Surrogate-model predictions

Crystal & Space group & Method & Intraband plasma frequency [eV] \\
\hline
tetragonal HfZr3Al6InCu10 & P4/mmm & ML-r2SCAN meta-GGA & 4.04 \\
orthorhombic Er8CrAg3Os5 & Cmm2 & ML-r2SCAN meta-GGA & 2.89 \\
monoclinic NbCrCoNi2Ir2Rh & Cm & ML-r2SCAN meta-GGA & 3.02 \\
tetragonal La3Pu6Te4P3Se2 & P4/mmm & ML-r2SCAN+rVV10 & 1.29 \\
hexagonal Cr6GeCo2 & P-62m & ML-r2SCAN meta-GGA & 2.08 \\
tetragonal MgZrCr & P4/nmm & ML-r2SCAN meta-GGA & 3.13 \\
Y10Ge3Bi3 & P-62m & ML-r2SCAN+rVV10 & 1.99 \\
orthorhombic LaCuP2 & Fmm2 & ML-r2SCAN meta-GGA & 3.44 \\
ZnAl4 & I4/m & ML-r2SCAN meta-GGA & 9.91 \\
SrFeSb3 & Cmcm & ML-r2SCAN meta-GGA & 3.02 \\
orthorhombic PdAu4Al & Amm2 & ML-r2SCAN meta-GGA & 6.55 \\
rhombohedral YbZr4NbB2C2O7 & R3m & ML-r2SCAN meta-GGA & 1.87 \\
tetragonal K2BaSr18Y3 & P4/mmm & ML-r2SCAN meta-GGA & 1.56 \\
Sc3WMn8 & P1 & ML-r2SCAN meta-GGA & 1.22 \\
orthorhombic Ca5Mg3Al3Ni2Ge2 & Cmm2 & ML-r2SCAN meta-GGA & 2.95 \\
cubic Zr3Cd & Pm-3m & ML-r2SCAN meta-GGA & 3.56 \\
monoclinic Sc6Pt2C & P2_1/c & ML-r2SCAN meta-GGA & 1.60 \\
tetragonal Hf2Ir & I4/mmm & ML-r2SCAN meta-GGA & 4.56 \\
orthorhombic NiPtGa & Cmmm & ML-r2SCAN meta-GGA & 4.67 \\
orthorhombic Hf2Co2Zn & Immm & ML-r2SCAN meta-GGA & 3.56 \\
trigonal Ba3Sr2Ag3 & P3m1 & ML-r2SCAN meta-GGA & 2.00 \\
tetragonal RhPd3Cu2 & P4/mmm & ML-r2SCAN meta-GGA & 5.53 \\
orthorhombic LaPd2Zn3 & Cmcm & ML-r2SCAN meta-GGA & 3.87 \\
Mn5Ag & P21 & ML-r2SCAN meta-GGA & 2.45 \\